At the ML-DFT-r2SCAN level, Ga3InAs in P1 shows a resistivity scaling figure of merit ρλ for the best axis of 17 ×10⁻¹⁶ Ω m². According to ML-DFT-r2SCAN, Y3Au3Sb4 in I-43d has an arithmetic mean of the phonon frequencies of 109 cm-1. According to ML-DFT-r2SCAN, orthorhombic Ge9 Ir4 Ni8 Rh3 in Pmm2, No. 25 has an interband part of Im ε(ω) at a photon energy of 1 eV of 35. According to ML-DFT-r2SCAN, a neutral As vacancy in orthorhombic As4 Zr3 in Pnma, No. 62 has a change in total cell magnetization due to one vacancy of 0.00 μ_B. According to ML-r²SCAN + SOC, CaAgBSe3 in C2/m has a valence-band spin splitting of 0.0 meV. According to ML-DFT-r2SCAN, orthorhombic Ca2 N1 in Cmmm, No. 65 has an interband part of Im ε(ω) at a photon energy of 0.5 eV of 2.3. At the ML-r²SCAN+U level, monoclinic Cd1 Mn4 O11 Si1 in C2/m, No. 12 shows a max. atomic-sphere spin moment m_s of 2.6 μ_B. According to ML-DFT-r2SCAN, the (100) tetragonal O6 Sn1 Te1 Zn1 surface in P42nm, No. 102 has a direction-averaged surface stress (tensile positive) of 1.1 N/m. At the ML-r²SCAN+rVV10 level, triclinic Cr2 Ni1 O14 Sn1 V2 in P1, No. 1 shows a net magnetic moment μ of 0.00 Bohr magnetons per atom. At the ML-DFT-r2SCAN level, rhombohedral Sb1 Zr7 in R-3m, No. 166 shows a spectral width of the indefinite-permittivity range of 0.00 eV. According to ML-r²SCAN+rVV10, trigonal Br9 Rb3 Sb2 in P-3m1, No. 164 has a m*_h,∥c of 0.4 m_0. At the ML-DFT-r2SCAN level, monoclinic Au3 Ga2 Pd3 in C2/m, No. 12 shows an absorptance averaged over the solar spectrum in the opaque limit of 33 %.